Predictions of a model fitted to DFT for known or invented materials (not first-principles results).

crystal; symmetry; system; functional; result
rhombohedral Cs3LiRe4Se10; R3; temperature: 300; ML-r2SCAN+rVV10; mean lattice thermal conductivity with one isotope of each element at 300 K by the Boltzmann equation in r2SCAN 0.5 W/(m K)
Zn16Nb7AsN24; Pm; -; ML-r2SCAN; mean lattice thermal conductivity with one isotope of each element at 300 K by the Boltzmann equation in r2SCAN 19 W/(m K)
monoclinic C8H6CuN8; C2/c; -; ML-r2SCAN; mean lattice thermal conductivity with one isotope of each element at 300 K by the Boltzmann equation in r2SCAN 1.4 W/(m K)
tetragonal In3Cu3Ge3Se4S8; I-4; -; ML-r2SCAN+rVV10; mean lattice thermal conductivity with one isotope of each element at 300 K by the Boltzmann equation in r2SCAN 4 W/(m K)
tetragonal SrNdCuO2(BO3); P4bm; at 300 K; ML-r2SCAN; isotopically pure lattice thermal conductivity 3 W/(m K)
trigonal LiAl2O4H; P-3m1; temperature: 300; ML-r2SCAN; mean lattice thermal conductivity with one isotope of each element at 300 K by the Boltzmann equation in r2SCAN 22 W/(m K)
Nd3CoGaS7; P63; at 300 K; ML-r2SCAN; isotopically pure lattice thermal conductivity 1.4 W/(m K)
Ba3Cr7Se8S5; Fmm2; at 300 K; ML-r2SCAN+rVV10; isotopically pure lattice thermal conductivity 1.2 W/(m K)